Estimated by a model fitted to DFT

alpha-quartz SiO2 [P3221], K interstitial defect adjacent to an O monovacancy
functional: surrogate DFT-HSE06
remark: shallow levels aren't counted
(+3/+1) defect level above the top of the valence band: 1.79 eV

cubic Y2O3, Cu interstitial defect adjacent to a Ge atom occupying an Y lattice site
functional: surrogate DFT-HSE06
remark: shallow levels aren't counted
(−1/−2) defect level above the top of the valence band: 4.77 eV

zinc-blende GaP [F-43m], Y on Ga's site next to interstitial Mn
functional: ML-estimated DFT-HSE06
pair binding energy (Y_Ga (q = 0) + Mn_i (q = +2) -> (Y_Ga–Mn_i) (q = +2), energy released on pairing): 0.23 eV

baddeleyite-type HfO2, O self-interstitial adjacent to a Li interstitial defect
functional: estimated DFT-HSE06
pair binding energy (neutral pair from neutral constituents, energy released on pairing): 3.19 eV